A fitted model's guesses for known or invented materials (not first-principles results)

ZrTa₂Cr₄Si [Cmmm, no. 65] / ML-r2SCAN / ε_2 at 2 eV excluding the intraband (Drude) term: 26